Machine-learning estimates, not calculations

Task: estimate the ML-predicted r2SCAN result for the +1 state of diffusing Y interstitials in ZrO2 (monoclinic).
Answer: migration barrier 2.27 eV